Surrogate-model predictions

ferroelectric orthorhombic hafnium dioxide, Na–Li defect pair (Na_i–Li_Hf) | ML-predicted hybrid DFT (HSE06) (remark: shallow levels aren't counted) | (0/2-) thermodynamic transition level above the valence band edge: 1.43 eV